ML estimates for real and hypothetical materials (not simulated directly)

Compound; Symmetry; Case; Theory; Remark; Result
CsHoZnTe3; Cmcm; -; ML-r2SCAN+rVV10; -; electron effective mass 0.5 m_0
TiAs₂O₇ (titanium pyroarsenate); C2/c; O-site N, in the growth environment that most promotes this defect; ML-r2SCAN with HSE06 band edges; further charges may be stable; defect formation energy at mid-gap 4.0 eV
MnP₂Se₃S₃; R3; -; ML-r2SCAN+rVV10; -; hole effective mass 1.8 m_0
HgZnS (Hg fraction 0.5)/GaPSb (Sb fraction 0.25) heterojunction on a (110) GaAs substrate; -; -; ML-HSE06 + SOC; this method failed a lab check; valence band discontinuity ΔE_v (positive if higher in Hg₀.₅Zn₀.₅S) -1.1 eV
BeMnO₃; R3̄c; -; ML-hybrid DFT (HSE06); -; predicted electronic band gap 2.6 eV
Na₅IrO₆; C2/m; -; ML-DFT (r2SCAN); -; resistivity ρ at 300 K 133 μΩ-cm
KLi₃Te₄H₄O₁₂; P1̄; -; ML-DFT (r2SCAN); -; predicted electronic band gap 4.1 eV
Ta35Fe5Ge8; Cm; -; ML-DFT (r2SCAN); -; resistivity ρ at 300 K 172 μΩ-cm